Estimated by a model fitted to DFT

Crystal  Case  Theory  Remark  (6+/4+) level's depth below the conduction band minimum [eV]
anatase TiO2  Ni-S pair (Ni(i)–S(O))  estimated HSE06  shallow levels aren't counted  1.85